1. amorphous In79Ti14Zn4Ga3 oxide: ML-r2SCAN (remark: a learned potential made the glass) total dielectric constant (electronic + ionic) 18